Machine-learning estimates, not calculations

tetragonal Rb2CaH4 (001) with a tetragonal TiAlN2 (001) [rock salt (100)] overlayer
functional: ML-predicted r2SCAN+rVV10
remark: this method failed a lab check: work of separation
ideal work of separation: 0.56 J m⁻²